These calculated values have been blurred a little, so none is exact

Hf0.5Zr0.5O2 in hafnia's polar orthorhombic form, with Hf and Zr in alternate (001) planes, W on Hf's site next to Y on Zr's site
functional: approximate HSE06
remark: some electrons of W_Hf–Y_Zr(-5) may be the host's own; some electrons of W_Hf–Y_Zr(-7) may be the host's own; W_Hf–Y_Zr(-7) may not be converged
transition level for -5/-7 relative to the VBM: 5.36 eV

anatase TiO2, Mg substituting for Ti
functional: approximate HSE06
0/-2 level, VBM-referenced: 0.62 eV

sinoite (Si2N2O), F atom occupying an O site
functional: approximate HSE06
transition level above valence band (+1/-1): 3.76 eV

polar orthorhombic HfO2, N on the O site paired with Si substituting for Hf
functional: approximate HSE06
remark: N_O–Si_Hf(+5) has rearranged away from the named sites; N_O–Si_Hf(+5) may not be converged; N_O–Si_Hf(+4) has rearranged away from the named sites
transition level above valence band (+5/+4): 1.78 eV

low quartz (SiO2), first-neighbour pair formed by Mg substituting for Si and an empty O lattice site
functional: approximate HSE06
transition level above valence band (-1/-2): 5.28 eV

wurtzite GaN (P63mc), Mn_Ga-O_N pair
functional: approximate HSE06
position of the +2/+1 level above the VBM: 0.33 eV

tetragonal SrTiO3, Al_Ti-Mg_Ti pair
functional: approximate HSE06
remark: sensitive to the host's soft mode; the perfect host can distort, which the reference lacks; the host may rearrange around Al_Ti–Mg_Ti(0)
transition level above valence band (0/-1): 0.79 eV

corundum (Al2O3), complex of substitutional Ge on the Al site and Ca substituting for Al at nearest-neighbour separation
functional: approximate HSE06
ε(0/-2) referenced to the valence band edge: 6.03 eV